Q: What does ML-DFT (r2SCAN) give for Y₀.₃₄Al₀.₃La₀.₂₈Zr₀.₀₈O₁.₅₄ glass (remark: a learned potential made the glass)?
A: The DC dielectric constant is 18.3.

Q: What does ML-DFT (r2SCAN) give for amorphous In36Si32B32 oxide (remark: a learned potential made the glass)?
A: The DC dielectric constant is 7.7.

Q: What does ML-DFT (r2SCAN) give for amorphous Si52Ti25Ba23 oxide (remark: a learned potential made the glass)?
A: The DC dielectric constant is 9.9.

Task: estimate the ML-DFT (r2SCAN) result for Zn₀.₅₆Ge₀.₂₈Al₀.₁₆O₁.₃₆ glass (remark: a learned potential made the glass).
Answer: DC dielectric constant 10.6

Q: What does ML-DFT (r2SCAN) give for Te₀.₈₄Bi₀.₁₆O₁.₉₂ glass (remark: a learned potential made the glass)?
A: The DC dielectric constant is 24.1.

Task: estimate the ML-DFT (r2SCAN) result for silicon aluminum calcium oxynitride glass (Al/(Si+Al+Ca) = 0.22, Ca/(Si+Al+Ca) = 0.08, N/(N+O) = 0.46) (remark: a learned potential made the glass).
Answer: DC dielectric constant 7.8

Q: What does ML-DFT (r2SCAN) give for amorphous Si oxynitride with 21% N (remark: a learned potential made the glass)?
A: The DC dielectric constant is 4.69.

Q: What does ML-DFT (r2SCAN) give for amorphous Si65Ca26Al9 oxynitride with 11% N (remark: a learned potential made the glass)?
A: The DC dielectric constant is 7.23.

Q: What does ML-DFT (r2SCAN) give for Si₀.₅₆B₀.₂₆Ti₀.₁₈O₁.₈₇ glass (remark: a learned potential made the glass)?
A: The DC dielectric constant is 4.91.

Q: What does ML-DFT (r2SCAN) give for Pb₀.₉₅Ti₀.₀₅O₁.₀₅ glass (remark: a learned potential made the glass)?
A: The DC dielectric constant is 19.6.

Task: estimate the ML-DFT (r2SCAN) result for Sn₀.₆₇W₀.₂₁In₀.₁₂O₂.₁₅ glass (remark: a learned potential made the glass).
Answer: DC dielectric constant 14.5

Task: estimate the ML-DFT (r2SCAN) result for amorphous Si88N12 oxide (remark: a learned potential made the glass).
Answer: DC dielectric constant 4.04